Learned estimates of DFT results for real and hypothetical materials (not calculations)

Mg4Ni3Cu in P4/mmm, no. 123, (104)-oriented surface by ML-RPBE → energy of adsorption of CO (GGA-RPBE) -1.62 eV
SmAl4C3N in Cm, no. 8 by ML-r²SCAN (remark: without LO-TO splitting) → maximum zone-center phonon frequency (no LO-TO splitting) 848 1/cm
amorphous Ge0.45B0.21P0.34 by ML-r2SCAN with HSE06's shift (remark: a learned potential made the glass; this method failed a lab check) → estimated Tauc gap energy ET 1.12 eV
La4Sb2Se3 in P-3m1, no. 164, H interstitial defect by an ML model of the study of a defect (r2SCAN+rVV10, against HSE06's band edges) (remark: further charges may be stable) → formation energy of the defect with the Fermi level at mid-gap, under growth conditions that favour it 0.81 eV
FrCo4P3 in P4/mmm, no. 123 by ML-r²SCAN → ΔEf -0.47 eV/atom
AgLa3S4 in Cmmm, no. 65 by ML-r²SCAN → modulus of rigidity (G) 28.1 GPa
Ba8IrPt2Sb in P2/m, no. 10 by ML-r²SCAN → estimated electronic band gap 0.00 eV
IrAs3O9 in P-1, no. 2 by ML-r²SCAN → ε_inf 3.75
Tl8Ge2Sb2Te5Se8 in P4/mmm by ML-HSE → estimated electronic band gap 0.52 eV
In0.6875Ga0.3125As/In0.375Ga0.625As0.75Sb0.25 heterojunction, coherently strained to (001)-oriented GaAs by ML-HSE06+SOC (remark: this method failed a lab check) → valence-band offset (In0.6875Ga0.3125As minus In0.375Ga0.625As0.75Sb0.25) -0.29 eV
Cs4CeAc3S8 in R-3m, no. 166 by ML-r2SCAN+rVV10 → electron effective mass m* 3.1 mₑ
amorphous Si70Al18Ti12 oxide by ML-r²SCAN (remark: a learned potential made the glass) → formation energy -2.96 eV/atom